A fitted model's guesses for known or invented materials (not simulated directly):

When H_i in Ag1 Al1 Hg1 Te3 (#8) is calculated with an ML model of the study of a defect (r2SCAN+rVV10, against HSE06's band edges) (remark: further charges may be stable), the defect formation enthalpy at mid-gap E_F under the growth conditions most favourable to the defect is 1.5 eV.

When B5 Ru2 (#194) is calculated with ML-r²SCAN, the ΔE_f is -0.2 eV per atom.